These calculated values have been blurred a little, so none is exact

| Formula | System | Functional | Remark | Result |
|---|---|---|---|---|
| wurtzite GaN | complex of Li at a site normally held by Ga and Ge occupying one Ga site at nearest-neighbour separation | approximate HSE06 | - | pair binding energy at total charge -1 0.95 eV |
| monoclinic HfO2 | nearest-neighbour configuration of interstitial O and one O atom in an interstitial position | approximate HSE06 | O_i–O_i(0) is lower with its parts further apart | defect-pair binding energy for O_i(0) + O_i(0) → O_i–O_i(0) -0.37 eV |
| cubic In2O3 | Mg on In's site next to Zn on In's site | approximate HSE06 | - | defect-pair binding energy for Mg_In(-1) + Zn_In(-1) → Mg_In–Zn_In(-2) -0.46 eV |
| β-Ga2O3 | 1NN complex of Cl occupying one O site with Cl substituting for O | approximate HSE06 | - | complex binding energy with E_F at the host's own trapped hole's level -0.15 eV |
| wurtzite ZnO | nearest-neighbour pair of Na occupying one Zn site and the Si_Zn substitutional defect | approximate HSE06 | a level of Na_Zn may be missing | binding energy (Fermi level at the conduction band's bottom) 1.34 eV |
| germanium | complex of N substituting for Ge and S replacing a Ge atom | approximate HSE06 | - | binding energy (positive if they attract) (Fermi level at the valence band's top) 1.84 eV |
| diamond cubic Si | In on Si's site next to interstitial Fe | approximate HSE06 | - | energy released by the reaction In_Si(0) + Fe_i(+1) → In_Si–Fe_i(+1) 0.48 eV |
| α-Al2O3 | nearest-neighbour configuration of a single Si atom replacing Al and Ga occupying one Al site | approximate HSE06 | - | binding energy with pair and constituents neutral 0.34 eV |